Please note that all values here are machine-learned estimates of the indicated method's results, not actual calculations or measurements. Some random noise has been added.

If ML-estimated r2SCAN is used for vanadium at an interstitial site at the HfN (rock salt)/Si(110) interface (remark: an idealized interface), the resulting minimum segregation energy (interface minus semiconductor interior, at the most favourable site) is -2.4 eV.
For reference, the ML-estimated HSE06 overall cluster binding energy (all species neutral, positive when more stable than the fully separated parts) for the vacancy-dopant cluster AlSiV in Ge is 1.1 eV.
For the pairwise binding energy of Fe occupying one Si site paired with one Se atom in place of a host C atom at nearest-neighbour distance in 3C-SiC (remark: all defects neutral), ML-estimated HSE06 yields 3.2 eV.
According to ML-estimated HSE06, the neutral-pair binding energy (positive when the pair is more stable than its separate neutral parts) for the first-neighbour pair formed by the Ti interstitial and Ni on a host lattice site in germanium equals about 2.5 eV.
We report the ML-estimated HSE06 neutral binding energy (referenced to the two isolated neutral defects, positive if pairing is favoured) for a complex of interstitial Li and interstitial Li at nearest-neighbour separation in SiGe (F-43m) as 0.87 eV.
